Surrogate-model predictions

ML-predicted r2SCAN gives Sn(i) with charge 0 in bulk 2H-WSe2 a long-range migration barrier of 1.37 eV.